# Neural-network predictions for real and hypothetical materials

When Rh(100) deposited on ScAlN$_2$(010) [wurtzite (10-10)] is calculated with ML-r2SCAN+rVV10 (remark: this method failed a lab check), the work of separation is 2.88 J/m².
We ran ML-r2SCAN+rVV10 on Fd-3m Ge(111) on P63mc AlN(11-20) (remark: this method failed a lab check) and found that its work of separation is 1.60 J/m².
When Rh(111) deposited on YN(100) is calculated with ML-r2SCAN+rVV10 (remark: this method failed a lab check), the work of separation is 2.22 J/m².
We ran ML-r2SCAN+rVV10 on NaF(100) deposited on KO(111) (remark: this method failed a lab check) and found that its work of separation is 0.22 J/m².
When MgGeN$_2$(010) deposited on CuInO$_2$(01$\bar{1}$2) is calculated with ML-r2SCAN+rVV10 (remark: this method failed a lab check), the work of separation is 1.83 J/m².
When Cd(0001) deposited on SiB$_3$(110) is calculated with ML-r2SCAN+rVV10 (remark: this method failed a lab check), the work of separation is 1.67 J/m².
When CuS$_2$(100) deposited on tetragonal BaTiO$_3$(210) is calculated with ML-r2SCAN+rVV10 (remark: this method failed a lab check), the work of separation is 0.77 J/m².
We ran ML-r2SCAN+rVV10 on Co$_2$MnSi(110) deposited on MgF$_2$(100) (remark: this method failed a lab check) and found that its work of separation is 0.46 J/m².
When V$_5$Si$_3$(100) deposited on YPtSb(110) is calculated with ML-r2SCAN+rVV10 (remark: this method failed a lab check), the work of separation is 2.85 J/m².
When PaAs(100) deposited on Ba$_2$HfS$_4$(001) is calculated with ML-r2SCAN+rVV10 (remark: this method failed a lab check), the work of separation is 0.86 J/m².
When ZrC(100) deposited on YSb(100) is calculated with ML-r2SCAN+rVV10 (remark: this method failed a lab check), the work of separation is 1.17 J/m².
When BAs(111)B deposited on HfS$_2$(0001) is calculated with ML-r2SCAN+rVV10 (remark: this method failed a lab check), the work of separation is 0.37 J/m².